Surrogate-model predictions for real and hypothetical materials (not simulated directly):

Q: What does ML-r²SCAN+rVV10 give for amorphous B44Si44Ti12 oxide (remark: a learned potential made the glass)?
A: The ρ is 2.2 g/cm^3.

Q: What does ML-r²SCAN+rVV10 with HSE06 band edges give for single-layer MoTe2 on a Sn(101) electrode (remark: this method failed a lab check)?
A: The n-type Schottky barrier height is 0.6 eV.

Task: estimate the ML-r²SCAN+D4 result for Li2TiN2 [P-3m1].
Answer: estimated energy gap 1.1 eV

Task: estimate the ML-r²SCAN+rVV10 result for C20H36In2O4 [Immm].
Answer: estimated energy gap 3.4 eV

Q: What does ML-r²SCAN+rVV10 with HSE06 band edges give for Fm-3m SrF2(111) on Pm-3m BaSnO3(100)?
A: The valence band lineup (film measured from the substrate) is -2.9 eV.

Q: What does ML-r²SCAN+rVV10 give for SrSeS3 [P212121, #19]?
A: The mh is 1.2 m0.

Task: estimate the ML-DFT-r2SCAN result for the (111) surface of YP2 [Cmcm, #63].
Answer: surface energy σ 0.8 J m⁻²

Q: What does ML-r²SCAN+rVV10 give for Sr8As5F [I-4, #82]?
A: The mh is 0.8 m0.

Task: estimate the ML model of a dielectric-dependent hybrid with spin–orbit coupling result for β-Al0.5Ga1.5O3/β-Al1.25Ga0.75O3 on β-Al1.25In0.25Ga0.5O3(010) (remark: this method failed a lab check).
Answer: conduction band lineup (second layer measured from the first layer) 0.8 eV

Q: What does ML-r²SCAN+rVV10 give for CaH20C17SN8O13 [P1, #1]?
A: The CBM effective mass is 10 m0.

Task: estimate the ML-DFT-r2SCAN result for Mg2HfO4 [P4122, #91].
Answer: E_f -3.3 eV atom⁻¹

Q: What does ML-DFT-r2SCAN give for Tl4CrPa3O14 [P-6, #174]?
A: The shear modulus of elasticity is 54 GPa.

Q: What does an ML model of a dielectric-dependent hybrid with spin–orbit coupling give for the β-Al0.25In0.25Ga1.5O3/β-AlIn0.25Ga0.75O3 heterojunction, coherently strained to (001)-oriented β-Al1.25In0.5Ga0.25O3 (remark: this method failed a lab check)?
A: The conduction band lineup (second layer measured from the first layer) is 0.5 eV.

Task: estimate the ML-DFT-r2SCAN result for the (010) surface of Ba8AgP5 [P2221, #17] (from the bulk band edges).
Answer: valence band maximum below the vacuum level 3.0 eV

Task: estimate the ML-DFT-r2SCAN result for Se in Ru at 500 K.
Answer: free energy of solute segregation to grain boundaries -1.3 eV

Q: What does ML-DFT-r2SCAN give for Tm5In3TeAu5 [Cmmm, #65]?
A: The plasma energy is 3.2 eV.